Properties predicted by machine learning for real and hypothetical materials (not simulated directly).

Task: estimate the ML-r2SCAN+rVV10 result for the (311) surface of SnSiTe2 [Cm].
Answer: ionization potential (IP) 4.48 eV

Q: What does ML-r2SCAN give for Sc2CdTe4 [Fd-3m, cubic]?
A: The Tr(κ_L)/3 of the isotopically pure material at 300 K (BTE, r2SCAN functional) is 3.18 W/(m K).

Q: What does ML-r2SCAN+U give for Ba2Mn2SF6 [Fd-3m]?
A: The electron effective mass m* is 0.55 mₑ.

Task: estimate the ML-HSE06 + SOC result for Ga0.4375In0.5625As/InP on ZnSe(110) (remark: this method failed a lab check).
Answer: conduction band lineup (InP measured from In0.5625Ga0.4375As) 0.21 eV

Task: estimate the ML-r2SCAN result for the (1 1 2) surface plane of Ni2Mg5Y [Immm, orthorhombic].
Answer: r2SCAN-calculated oxygen adsorption energy ΔE_O -2.24 eV

Task: estimate the ML-r2SCAN result for Y4InAlSi4 [P4/m].
Answer: intrinsic resistivity at 300 K 39.0 μΩ·cm

Q: What does ML-HSE06 + SOC give for In0.9375Ga0.0625As0.5625Sb0.4375/Cd0.4375Hg0.5625S on InAs0.5P0.5(001) (remark: this method failed a lab check)?
A: The conduction band lineup (Hg0.5625Cd0.4375S measured from In0.9375Ga0.0625As0.5625Sb0.4375) is -0.41 eV.

Q: What does ML-HSE06 give for the (1 0 0) surface plane of thallium(III) phosphate (TlPO4) [I41/amd, tetragonal] (from the bulk band edges)?
A: The ionization potential (IP) is 9.25 eV.

Task: estimate the ML-r2SCAN+rVV10 result for a HfO2(100) [P42/nmc]/InGaSb2(100) [P-4m2] [zincblende (110)] junction (remark: this method failed a lab check).
Answer: interfacial work of separation 0.75 J/m^2

Q: What does ML-r2SCAN give for MoTiCuS4 [Imma, orthorhombic]?
A: The estimated band gap is 0.00 eV.

Q: What does ML-r2SCAN+rVV10 give for the Ti(10-10)/1L-PbI2 junction?
A: The unrelaxed work of adhesion is 2.64 J/m^2.

Task: estimate the ML-r2SCAN+rVV10 result for SrRbPSe4 [P21/m, monoclinic].
Answer: effective hole mass 1.03 mₑ

Q: What does ML-r2SCAN+rVV10 give for CaSr3Po4 [Cmmm, orthorhombic]?
A: The effective hole mass is 0.55 mₑ.

Q: What does ML-r2SCAN+rVV10 with HSE06 band edges give for K on Ba's site in Ba2CaBi2 [Cmc21] (in the growth that favours it most) (remark: further charges may be stable)?
A: The defect formation energy E^f for a mid-gap Fermi level is 0.69 eV.

Q: What does ML-HSE06 + SOC give for Hg0.375Zn0.625S0.625Se0.375/ZnSe on AlSb(001) (remark: this method failed a lab check)?
A: The valence band lineup (Hg0.375Zn0.625S0.625Se0.375 measured from ZnSe) is -0.05 eV.

Task: estimate the ML-r2SCAN result for RbMoSbO6 [P41].
Answer: bulk elastic modulus 96 GPa